H2Sr [P4_2/mnm, tetragonal]
functional: ML-HSE06
estimated energy band gap: 3.91 eV

Na3Be4Tl2F13 [R3m]
functional: ML-HSE06
estimated energy band gap: 6.53 eV

In6SnTe10 [C2, monoclinic]
functional: ML-HSE06
estimated energy band gap: 1.46 eV

Ba4LiO12Sb3 [Im-3m, cubic]
functional: ML-HSEsol
estimated energy band gap: 3.62 eV

F3La3N2 [C2/m, monoclinic]
functional: ML-HSE06
estimated energy band gap: 2.77 eV

RuS3Ti [R3, rhombohedral]
functional: ML-HSE06+D3
estimated energy band gap: 0.86 eV

INdO9V2 [Pbcm, orthorhombic]
functional: ML-HSE06
remark: 4f levels left out
estimated energy band gap: 3.95 eV

In6IrLi5Pt4 [F-43m, cubic]
functional: ML-HSE06
estimated energy band gap: 0.00 eV

K6NaInPd4Pb4 [Pm]
functional: ML-HSE06
estimated energy band gap: 0.27 eV

Na3BiCl6 [C2]
functional: ML-HSE06
estimated energy band gap: 4.90 eV

Ba6In2Bi4O15 [P-3m1]
functional: ML-HSE06
estimated energy band gap: 2.70 eV

BCl7O48Te8V8 [P3, trigonal]
functional: ML-HSE06
estimated energy band gap: 2.71 eV